Estimated by a model fitted to DFT

Calculations on Ba on Ga's site next to interstitial H in wurtzite GaN (P63mc) with ML-predicted HSE06 (remark: shallow levels aren't counted) yield a (+1/0) donor level above the valence band of 0.54 eV.
With surrogate HSE06, we obtain for substitutional B on the Si site adjacent to Cl in an interstitial position in 4H-SiC (P63mc, hexagonal) a binding energy of the complex ((B_Si-Cl_i)× formed from B_Si′ + Cl_i•, positive means attraction) of 1.86 eV.
Calculations on substitutional Ca on the Ga site adjacent to substitutional Zn on the In site in CuAu-I ordered InGaAs2 (ordered mixed crystal) with ML-HSE06 yield a binding energy of the complex (Fermi energy at the conduction band edge, positive means attraction) of -0.22 eV.
Calculations on substitutional Be on the Zr site adjacent to substitutional Ca on the Zr site in monoclinic ZrO2 with ML-estimated HSE06 (remark: shallow levels aren't counted) yield a (0/-1) acceptor level below the conduction band of 3.85 eV.